Approximate values from a learned model (not simulated directly).

| Formula | Space group | Theory | Electron mass (along c) [m_e] |
|---|---|---|---|
| tetragonal Cu4HfTe4 | I-42m | ML-DFT-r2SCAN | 0.7 |